Machine-learning estimates, not calculations

Pm-3m Ti3InN(111) on Fd-3m Mg2GeO4(111) was studied in surrogate r2SCAN+rVV10 (remark: this method failed a lab check: work of separation), where its work of separation equals 3.55 J/m².
Within surrogate r2SCAN+rVV10, a bcc Cr(110)/orthorhombic P2O5(100) junction (remark: this method failed a lab check: work of separation) is found to have a work of separation of 0.44 J/m².
Within surrogate r2SCAN+rVV10, a tetragonal MoO2(100)/monoclinic Pb2O3(10-2) junction (remark: this method failed a lab check: work of separation) is found to have a work of separation of 0.37 J/m².
Within surrogate r2SCAN+rVV10, an orthorhombic CoB(110)/cubic La2O3(110) junction (remark: this method failed a lab check: work of separation) is found to have a work of separation of 2.14 J/m².
Al(111)/orthorhombic perovskite-structured CaZrO3(001) was studied in surrogate r2SCAN+rVV10 (remark: this method failed a lab check: a work of adhesion's change between two substrates), where its work of separation equals 1.16 J/m².
a tetragonal WB(001)/cubic CoAl(110) junction was studied in surrogate r2SCAN+rVV10, where its work of separation equals 4.31 J/m².
Cd(0001)/wurtzite-structured GaN(10−10) was studied in surrogate r2SCAN+rVV10 (remark: this method failed its lab check), where its work of separation equals 1 J/m².
an α-Pt2Si(112)/orthorhombic K2PtS2(001) junction was studied in surrogate r2SCAN+rVV10 (remark: this method failed a lab check: work of separation), where its work of separation equals 0.57 J/m².
Pm-3m HfIr3(111) on Fd-3m ScNi2(111) was studied in surrogate r2SCAN+rVV10, where its work of separation equals 4.81 J/m².
Within surrogate r2SCAN+rVV10, a cubic HoTe(100)/cubic Ir(111) junction is found to have a work of separation of 2.83 J/m².
Within surrogate r2SCAN+rVV10, TiN(001) on Cu2O(111) (cuprite structure) (remark: this method failed a lab check: a work of adhesion's change between two substrates) is found to have a work of separation of 1.47 J/m².
a cubic VN(100)/cubic Co2MnSi(111) junction was studied in surrogate r2SCAN+rVV10, where its work of separation equals 3.15 J/m².